Tl3Al7S12 in P21, Al and Tl on each other's sites, charge: 0 by ML-r2SCAN => antisite pair formation energy (nearby sites) 2.25 eV
hexagonal Ca6NiBi2 in P-62m, no. 189, Ni–Ca exchange defect, charge: 0 by ML-r²SCAN+rVV10 => antisite pair formation energy (nearby sites) 2.86 eV
orthorhombic LaAsS in Pnma, no. 62, As–S exchange defect, charge: 0 by ML-r²SCAN+rVV10 => antisite pair formation energy (nearby sites) 2.16 eV
ZnIn8Bi2 in I4/m, Zn and Bi on each other's sites, charge: 0 by ML-r2SCAN => antisite pair formation energy (nearby sites) 0.59 eV